| compound | space group | theory | result |
|---|---|---|---|
| Cs9MgAs8Cl7 | P-42m | ML-HSE06 hybrid DFT | electronic contribution to the dielectric constant 3.37 |
| ordered Cs₂Li₂SnGaSe₂.₅S₁.₅ | P1 | ML-r2SCAN meta-GGA | electronic dielectric permittivity εel (r2SCAN meta-GGA) 4.78 |